# ML estimates for possibly hypothetical materials (not simulated directly)

We ran ML-r2SCAN on a dilute Cu dopant in Hf (P63/mmc, no. 194) and found that its solution enthalpy referenced to the pure solute element is 0.66 eV.

When Hf0.55Ta0.31Si0.14O2.155 glass is calculated with ML-r²SCAN+rVV10 (remark: a learned potential made the glass), the formation energy per atom is -3.37 eV/atom.

We ran ML-r²SCAN with HSE06's shift on Al0.36Si0.31La0.18Y0.15O1.655 glass (remark: a learned potential made the glass; this method failed a lab check) and found that its estimated Tauc bandgap Eg is 6.35 eV.

When the AlAsSb (37.5% Sb)/InAlP (75% In) heterojunction grown on InAs(001) is calculated with ML-HSE06 with spin–orbit coupling (remark: this method failed a lab check), the conduction band offset ΔEc (positive if lower in AlAs0.625Sb0.375) is -0.23 eV.

We ran ML-r2SCAN on Be2Pd (P-62m, no. 189) and found that its formation energy per atom is -0.36 eV/atom.

When an Y3Al electrode on amorphous ZrO2 is calculated with ML-r2SCAN (remark: a learned potential made the glass), the ideal work of separation with unrelaxed surfaces is 4.41 J/m^2.

When perovskite CaSnO3 (010) covered by hexagonal YGa2 (10-11) is calculated with ML-r²SCAN+rVV10 with HSE06 band edges (remark: this method failed a lab check), the Schottky barrier Φn is 0.55 eV.

We ran ML-r2SCAN on YCa7P2 (I4/mmm) and found that its shear modulus μ is 18.9 GPa.